Properties predicted by machine learning

compound	method	electron barrier [eV]
Bi (0001)–YPO4 (100) (zircon structure) interface	ML-r²SCAN+rVV10 with HSE06 band edges	3.52
NiAl (110)–Sc2O3 (110) (bixbyite structure) interface	ML-r²SCAN+rVV10 with HSE06 band edges	2.03
Ni (001)–ZnF2 (110) (rutile structure) interface	ML-r²SCAN+rVV10 with HSE06 band edges	1.71
Cd (0001)–YOF (0001) (rhombohedral oxyfluoride structure) interface	ML-r²SCAN+rVV10 with HSE06 band edges	2.70
Au (001)–BaF2 (110) (fluorite structure) interface	ML-r²SCAN+rVV10 with HSE06 band edges	4.90
Pb(111) on Hf-ended SrHfO3(101) (orthorhombic perovskite structure)	ML-r²SCAN+rVV10 with HSE06 band edges	2.59
Ce(001) on ZnO(10−10) (wurtzite structure)	ML-r²SCAN+rVV10 with HSE06 band edges	-0.41
Sb (0001)–LaOCl (001) (matlockite structure) interface	ML-r²SCAN+rVV10 with HSE06 band edges	2.00
Cr (110)–BeAl2O4 (100) (olivine structure) interface	ML-r²SCAN+rVV10 with HSE06 band edges	4.49
Ag (001)–LiTaO3 (10−10) (lithium niobate structure) interface	ML-r²SCAN+rVV10 with HSE06 band edges	1.36
Sb (0001)–LaAlO3 (10−10) (rhombohedral perovskite structure) interface	ML-r²SCAN+rVV10 with HSE06 band edges	2.23
TiAl(101) on NaTaO3(120) (orthorhombic perovskite structure)	ML-r²SCAN+rVV10 with HSE06 band edges	-0.10
Cr(110) on Sr-ended SrHfO3(010) (orthorhombic perovskite structure)	ML-r²SCAN+rVV10 with HSE06 band edges	1.84
Al(111) on ZrO2(210) (polar orthorhombic hafnia structure)	ML-r²SCAN+rVV10 with HSE06 band edges	1.32
Co (0001)–LiYF4 (112) (scheelite structure) interface	ML-r²SCAN+rVV10 with HSE06 band edges	4.19
NiAl (110)–CaF2 (110) (fluorite structure) interface	ML-r²SCAN+rVV10 with HSE06 band edges	3.53
Rh(001) on Al2SiO5(001) (andalusite structure)	ML-r²SCAN+rVV10 with HSE06 band edges	3.93
Pt3Sn(111) on YAlO3(001) (orthorhombic perovskite structure)	ML-r²SCAN+rVV10 with HSE06 band edges	4.08
CoAl (110)–In2O3 (11−20) (corundum structure) interface	ML-r²SCAN+rVV10 with HSE06 band edges	-0.66
Ni (001)–AlN (11−20) (wurtzite structure) interface	ML-r²SCAN+rVV10 with HSE06 band edges	3.09
Cu (111)–MgAl2O4 (001) (spinel structure) interface	ML-r²SCAN+rVV10 with HSE06 band edges	3.35
Zn (0001)–Y2SiO5 (−111) (X2 oxyorthosilicate structure) interface	ML-r²SCAN+rVV10 with HSE06 band edges	2.80
Cu (111)–Al2SiO5 (001) (andalusite structure) interface	ML-r²SCAN+rVV10 with HSE06 band edges	3.66
CuAu (101)–ZnAl2O4 (001) (spinel structure) interface	ML-r²SCAN+rVV10 with HSE06 band edges	2.82